Machine-learning estimates, not calculations

- 3C-SiC [#216], diffusion of the H_Si-V_Si complex, net charge 0: estimated r2SCAN meta-GGA migration barrier 4.63 eV
- monoclinic HfO2 [#14], rhenium hopping between interstitial positions, triply positive: surrogate r2SCAN meta-GGA migration barrier 3.2 eV